Surrogate-model predictions

With surrogate r²SCAN+rVV10, we obtain for YGa₂ (10-11) with an Os (10-11) overlayer a work of separation (WoS) of 3.95 J m⁻². Calculations on R-3m NaHF2(01-12) on I4/mmm Rb2HgO2(001) with surrogate r²SCAN+rVV10 yield a work of separation (WoS) of 0.19 J m⁻². Calculations on the InTaO₄ (−111)–Sc (0001) interface with surrogate r²SCAN+rVV10 (remark: this method failed a lab check: a work of adhesion's change between two substrates) yield an interfacial cleavage energy of 3.7 J m⁻². Calculations on I4/mcm Fe2B(211) on Fd-3m YPt2(100) with surrogate r²SCAN+rVV10 yield a work of separation (WoS) of 3.16 J m⁻². Calculations on P4/mmm FePt(001) on P21/m Y2S3(10-1) with surrogate r²SCAN+rVV10 (remark: this method failed a lab check: work of separation) yield a work of separation (WoS) of 2.16 J m⁻². With surrogate r²SCAN+rVV10, we obtain for Pm-3n V3Ge(111) on Pm-3m ScPd3(111) a work of separation (WoS) of 3.47 J m⁻². Calculations on the N-ended Ta₂N (−12−11)–Zr (0001) interface with surrogate r²SCAN+rVV10 (remark: this method has passed no lab check, and failed one on pairs that react) yield an interfacial cleavage energy of 4.74 J m⁻². Calculations on Ir (100) with a Tc (0001) overlayer with surrogate r²SCAN+rVV10 yield a work of separation (WoS) of 5.87 J m⁻². With surrogate r²SCAN+rVV10, we obtain for Ti₂O (0001) with a TiB₂ (0001) overlayer a work of separation (WoS) of 8.88 J m⁻². With surrogate r²SCAN+rVV10, we obtain for the MgWO₄ (010)–Ce (111) interface (remark: this method failed a lab check: a work of adhesion's change between two substrates) an interfacial cleavage energy of 1.68 J m⁻². With surrogate r²SCAN+rVV10, we obtain for P3121 Te(10-10) on I-42d CuBSe2(110) a work of separation (WoS) of 0.32 J m⁻². With surrogate r²SCAN+rVV10, we obtain for AlF₃ (10-14) with a NdCd (110) overlayer (remark: this method failed a lab check: work of separation) a work of separation (WoS) of 0.99 J m⁻². With surrogate r²SCAN+rVV10, we obtain for P21/c MoO2(100) on Immm RbO(011) (remark: this method failed a lab check: work of separation) a work of separation (WoS) of 0.45 J m⁻². With surrogate r²SCAN+rVV10, we obtain for KLaO₂ (0001) with an Ag (111) overlayer (remark: this method failed a lab check: work of separation) a work of separation (WoS) of 0.39 J m⁻². Calculations on P4/mmm FeNi(100) on Fm-3m Ag(111) with surrogate r²SCAN+rVV10 yield a work of separation (WoS) of 3.04 J m⁻². Calculations on Pm-3m HoHg(110) on Fm-3m Ni(111) with surrogate r²SCAN+rVV10 yield a work of separation (WoS) of 3.13 J m⁻². With surrogate r²SCAN+rVV10, we obtain for RbTmS₂ (10-14) with a SrN₆ (011) overlayer a work of separation (WoS) of 0.38 J m⁻². Calculations on SnTe (110) with a TaTe₂ (20-1) overlayer with surrogate r²SCAN+rVV10 (remark: this method failed a lab check: work of separation) yield a work of separation (WoS) of 0.38 J m⁻². Calculations on Tc (10-10) with a RuAl (100) overlayer with surrogate r²SCAN+rVV10 yield a work of separation (WoS) of 5.29 J m⁻². With surrogate r²SCAN+rVV10, we obtain for Zr₅Al₃C (10-10) with a HfIr₃ (100) overlayer a work of separation (WoS) of 5.91 J m⁻². Calculations on TiTe₂ (0001) with a V (110) overlayer with surrogate r²SCAN+rVV10 yield a work of separation (WoS) of 2.03 J m⁻². Calculations on Ba₃V₂O₈ (01-12) with a Zr₃Te (110) overlayer with surrogate r²SCAN+rVV10 (remark: this method failed a lab check: work of separation) yield a work of separation (WoS) of 1.56 J m⁻². With surrogate r²SCAN+rVV10, we obtain for Ag (110) with a LuMg (100) overlayer a work of separation (WoS) of 2.79 J m⁻². With surrogate r²SCAN+rVV10, we obtain for KMgF₃ (100) with a PdCu₃ (110) overlayer (remark: this method failed a lab check: work of separation) a work of separation (WoS) of 0.59 J m⁻².